ML-r²SCAN+rVV10 gives InMg2AsS2 [No. 36] a bulk modulus of 59 GPa.

ML-r2SCAN gives a (311)-oriented surface of Bi3SbS6 [No. 12] a surface energy of 0.2 J/m².

ML-r²SCAN+rVV10 predicts that Bi8In3Zn2Al3Li2 [No. 6] has a bulk modulus of 40 GPa.

ML-HSE06 predicts that N4H10SeSn [No. 14] has an estimated band gap of 3.5 eV.

ML-r2SCAN gives AlIn3Cu2 [No. 115] a bulk modulus of 79 GPa.

ML-r2SCAN gives amorphous Sb62Se38 (remark: a learned potential made the glass) a static dielectric constant of 39.

ML-r²SCAN with HSE06 band edges predicts that a Mg dopant on a La site in SnAuLa [No. 216] (remark: further charges may be stable) has a transition level above valence band (0/-1) of 0.0 eV.

ML-r2SCAN predicts that a (110)-oriented surface of ZnSb2 [No. 139] has an adsorption energy of O by r2SCAN of 0.6 eV.